Neural-network predictions for known or invented materials (not first-principles results).

We ran ML-r2SCAN+rVV10 on P63mc BeO(11-20) on P-42m AgAl5Se8(001) (remark: this method failed a lab check) and found that its ideal work of separation (W_sep) is 0.34 J/m2.

We ran ML-r2SCAN+rVV10 on Mo₃B₂(100) (P4/mbm) deposited on SnO₂(100) (P4₂/mnm) (remark: this method failed a lab check) and found that its ideal work of separation (W_sep) is 3.28 J/m2.